# Predictions of a model fitted to DFT

| Compound | Theory | Remark | Result |
|---|---|---|---|
| P63/mmc BaAgP(0001) on P63/mmc InSe(0001) | ML-r2SCAN+rVV10 with HSE06 band edges | - | valence band offset Ev(BaAgP) − Ev(InSe) 1.32 eV |
| P6_3/mmc GaSe(0001)/P-3m1 SrZn2As2(0001) heterojunction | ML-r2SCAN+rVV10 with HSE06 band edges | - | valence band offset Ev(GaSe) − Ev(SrZn2As2) -1.13 eV |
| Fd-3m Si(100) on Aea2 Si2CN4(100) | ML-r2SCAN+rVV10 with HSE06 band edges | - | valence band offset Ev(Si) − Ev(Si2CN4) 2.34 eV |
| Fm-3m CaSe(100)/Fm-3m LiBr(100) heterojunction | ML-r2SCAN+rVV10 with HSE06 band edges | - | valence band offset Ev(CaSe) − Ev(LiBr) 1.80 eV |
| Cmcm Gd3NbO7(100)/F-43m BN(100) heterojunction | ML-r2SCAN+rVV10 with HSE06 band edges | 4f levels left out | valence band offset Ev(Gd3NbO7) − Ev(BN) -2.12 eV |
| Fm-3m KCl(100)/P4_2/mnm FeGa3(001) heterojunction | ML-r2SCAN+rVV10 with HSE06 band edges | - | valence band offset Ev(KCl) − Ev(FeGa3) -3.83 eV |
| I-42d AgAlTe2(103)/P6_3/mmc MoTe2(0001) heterojunction | ML-r2SCAN+rVV10 with HSE06 band edges | - | valence band offset Ev(AgAlTe2) − Ev(MoTe2) -0.31 eV |
| R3m InSe(0001)/Fm-3m GeTe(100) heterojunction, fit 2 | ML-r2SCAN+rVV10 with HSE06 band edges | - | valence band offset Ev(InSe) − Ev(GeTe) -1.25 eV |
| I4/mcm BaTe2(101) on Fm-3m Xe(100) | ML-r2SCAN+rVV10 with HSE06 band edges | - | valence band offset Ev(BaTe2) − Ev(Xe) 4.03 eV |
| Fm-3m CdF2(111)/Fd-3m C(111) heterojunction, fit 4 | ML-r2SCAN+rVV10 with HSE06 band edges | - | valence band offset Ev(CdF2) − Ev(C) -2.05 eV |
| R-3m RbDyS2(0001)/R-3m Bi2Te2S(0001) heterojunction | ML-r2SCAN+rVV10 with HSE06 band edges | 4f levels left out | valence band offset Ev(RbDyS2) − Ev(Bi2Te2S) 0.86 eV |
| P6_3/mmc InGaO3(10-12)/Fd-3m Ge(110) heterojunction, fit 3 | ML-r2SCAN+rVV10 with HSE06 band edges | - | valence band offset Ev(InGaO3) − Ev(Ge) -3.58 eV |
| I41/amd CaCrO4(110) on P63/mmc MoSe2(0001) | ML-r2SCAN+rVV10 with HSE06 band edges | - | valence band offset Ev(CaCrO4) − Ev(MoSe2) -3.08 eV |
| Fm-3m KCl(110) on R3m MoS2(0001) | ML-r2SCAN+rVV10 with HSE06 band edges | - | valence band offset Ev(KCl) − Ev(MoS2) -1.64 eV |
| Pnma CaSnO3(010)/R-3c Al2O3(01-12) heterojunction | ML-r2SCAN+rVV10 with HSE06 band edges | - | valence band offset Ev(CaSnO3) − Ev(Al2O3) 0.18 eV |
| F-43m SiGe(110)/Pm-3m BaSnO3(110) heterojunction, fit 3 | ML-r2SCAN+rVV10 with HSE06 band edges | - | valence band offset Ev(SiGe) − Ev(BaSnO3) 3.12 eV |